Predictions of a model fitted to DFT

When monolayer h-BN on VN(100) is calculated with ML-r2SCAN+rVV10 with HSE06 band edges (remark: this method failed a lab check), the electron barrier is 2.4 eV.

We ran ML-r2SCAN+rVV10 with HSE06 band edges on the TaN(110)/single-layer Bi<sub>2</sub>Te<sub>3</sub> junction (remark: this method failed a lab check) and found that its electron barrier is -0.7 eV.